Estimated by a model fitted to DFT

Q: What does surrogate HSE06 give for Li on Hf's site next to N on O's site in monoclinic HfO2 (P21/c)?
A: The pairing energy for (Li_Hf-N_O)′′ formed from Li_Hf′ + N_O′ (> 0 is attractive) is 1.42 eV.